Properties predicted by machine learning (not calculations)

GaAs0.3125Sb0.6875/In0.4375Al0.5625As on GaAs0.8125P0.1875(001) by ML-HSE06 + SOC (remark: this method failed a lab check) → electron barrier from the first layer into the second -0.01 eV
GaAs/InAlP (In fraction 0.75) grown on In₀.₃₇₅Al₀.₆₂₅As(001) by ML-HSE06 + SOC (remark: this method failed a lab check) → electron barrier from the first layer into the second 0.37 eV
InGaAs (In fraction 0.375)/In₀.₈₁₂₅Al₀.₁₈₇₅As₀.₆₂₅P₀.₃₇₅ grown on InAs₀.₃₇₅P₀.₆₂₅(001) by ML-HSE06 + SOC (remark: this method failed a lab check) → electron barrier from the first layer into the second 0.29 eV
Ge/SiGe (Ge fraction 0.9375) grown on Si(001) by ML-HSE06 + SOC (remark: this method failed a lab check) → electron barrier from the first layer into the second -0.03 eV
In₀.₃₁₂₅Ga₀.₆₈₇₅As₀.₅P₀.₅/ZnSSe (Se fraction 0.875) grown on Ge(110) by ML-HSE06 + SOC (remark: this method failed a lab check) → electron barrier from the first layer into the second 0.06 eV
ZnCdSe (Zn fraction 0.3125)/InGaAs (In fraction 0.75) grown on InP(001) by ML-HSE06 + SOC (remark: this method failed a lab check) → electron barrier from the first layer into the second -0.26 eV
In0.5Ga0.5As0.25P0.75/AlAs0.125P0.875 on AlP0.9375Sb0.0625(001) by ML-HSE06 + SOC (remark: this method failed a lab check) → electron barrier from the first layer into the second -0.37 eV
SiGe (Ge fraction 0.25)/SiGe (Ge fraction 0.625) grown on Si(001) by ML-HSE06 + SOC (remark: this method failed a lab check) → electron barrier from the first layer into the second 0.15 eV
ZnS/ZnSSe (Se fraction 0.3125) grown on AlP₀.₈₁₂₅Sb₀.₁₈₇₅(001) by ML-HSE06 + SOC (remark: this method failed a lab check) → electron barrier from the first layer into the second -0.03 eV
Hg₀.₂₅Zn₀.₇₅Se₀.₆₂₅Te₀.₃₇₅/InAlAs (In fraction 0.8125) grown on InAs(001) by ML-HSE06 + SOC (remark: this method failed a lab check) → electron barrier from the first layer into the second -0.27 eV
InAlAs (In fraction 0.875)/InAlAs (In fraction 0.4375) grown on GaAs₀.₁₂₅Sb₀.₈₇₅(001) by ML-HSE06 + SOC (remark: this method failed a lab check) → electron barrier from the first layer into the second 0.55 eV
InAs/Al0.25Ga0.75As0.0625Sb0.9375 on AlSb(110) by ML-HSE06 + SOC (remark: this method failed a lab check) → electron barrier from the first layer into the second 1.01 eV
In₀.₇₅Ga₀.₂₅As₀.₈₁₂₅Sb₀.₁₈₇₅/In₀.₁₂₅Al₀.₅₆₂₅Ga₀.₃₁₂₅As₀.₁₂₅Sb₀.₈₇₅ grown on InAs(001) by ML-HSE06 + SOC (remark: this method failed a lab check) → electron barrier from the first layer into the second 1.24 eV
Si0.0625Ge0.9375/Ge on Ge(001) by ML-HSE06 + SOC (remark: this method failed a lab check) → electron barrier from the first layer into the second 0.00 eV
InGaAs (In fraction 0.875)/Al₀.₈₁₂₅Ga₀.₁₈₇₅As₀.₆₂₅Sb₀.₃₇₅ grown on InP(001) by ML-HSE06 + SOC (remark: this method failed a lab check) → electron barrier from the first layer into the second 1.06 eV
SiGe (Ge fraction 0.28125)/GaAsP (P fraction 0.0625) grown on InP(001) by ML-HSE06 + SOC (remark: this method failed a lab check) → electron barrier from the first layer into the second 0.32 eV
Si0.84375Ge0.15625/In0.125Al0.125Ga0.75As0.875Sb0.125 on Si0.25Ge0.75(001) by ML-HSE06 + SOC (remark: this method failed a lab check) → electron barrier from the first layer into the second 0.50 eV
ZnCdSe (Zn fraction 0.3125)/GaAsSb (Sb fraction 0.1875) grown on Ge(110) by ML-HSE06 + SOC (remark: this method failed a lab check) → electron barrier from the first layer into the second 0.41 eV
GaAsSb (Sb fraction 0.5625)/InAlP (In fraction 0.5625) grown on GaAs(001) by ML-HSE06 + SOC (remark: this method failed a lab check) → electron barrier from the first layer into the second -0.01 eV
Al0.3125Ga0.6875As/Zn0.875Mg0.125Se on In0.75Al0.25As(001) by ML-HSE06 + SOC (remark: this method failed a lab check) → electron barrier from the first layer into the second 0.13 eV
MgS/Si grown on Ge(110) by ML-HSE06 + SOC (remark: this method failed a lab check) → electron barrier from the first layer into the second -0.66 eV
In0.3125Ga0.6875As0.625P0.375/Hg0.3125Mg0.6875S on InP(001) by ML-HSE06 + SOC (remark: this method failed a lab check) → electron barrier from the first layer into the second 0.11 eV
In₀.₈₁₂₅Ga₀.₁₈₇₅As₀.₈₇₅Sb₀.₁₂₅/GaAsSb (Sb fraction 0.875) grown on InP(001) by ML-HSE06 + SOC (remark: this method failed a lab check) → electron barrier from the first layer into the second 0.89 eV
MgSSe (Se fraction 0.5)/ZnSTe (Te fraction 0.3125) grown on GaAs(110) by ML-HSE06 + SOC (remark: this method failed a lab check) → electron barrier from the first layer into the second -0.51 eV
Al₀.₈₁₂₅Ga₀.₁₈₇₅As₀.₆₈₇₅P₀.₃₁₂₅/In₀.₀₆₂₅Al₀.₃₁₂₅Ga₀.₆₂₅P grown on GaAs(001) by ML-HSE06 + SOC (remark: this method failed a lab check) → electron barrier from the first layer into the second -0.05 eV
In₀.₄₃₇₅Ga₀.₅₆₂₅As₀.₀₆₂₅P₀.₉₃₇₅/InAlP (In fraction 0.125) grown on AlAs₀.₄₃₇₅P₀.₅₆₂₅(001) by ML-HSE06 + SOC (remark: this method failed a lab check) → electron barrier from the first layer into the second -0.38 eV
GaSb/Al₀.₈₇₅Ga₀.₁₂₅As₀.₀₆₂₅Sb₀.₉₃₇₅ grown on In₀.₇₅Al₀.₂₅As(001) by ML-HSE06 + SOC (remark: this method failed a lab check) → electron barrier from the first layer into the second 0.13 eV
Ge/InAlAs (In fraction 0.25) grown on Si₀.₇₅Ge₀.₂₅(001) by ML-HSE06 + SOC (remark: this method failed a lab check) → electron barrier from the first layer into the second -0.13 eV
ZnCdS (Zn fraction 0.5)/MgS grown on GaAs₀.₃₇₅P₀.₆₂₅(001) by ML-HSE06 + SOC (remark: this method failed a lab check) → electron barrier from the first layer into the second 0.98 eV
GeSn (Sn fraction 0.03125)/SiGe (Ge fraction 0.0625) grown on Ge(110) by ML-HSE06 + SOC (remark: this method failed a lab check) → electron barrier from the first layer into the second -0.38 eV
Al0.75Ga0.25P0.8125Sb0.1875/In0.75Al0.25As on Si0.75Ge0.25(001) by ML-HSE06 + SOC (remark: this method failed a lab check) → electron barrier from the first layer into the second -0.13 eV
GaAsSb (Sb fraction 0.6875)/InP grown on GaSb(001) by ML-HSE06 + SOC (remark: this method failed a lab check) → electron barrier from the first layer into the second -0.06 eV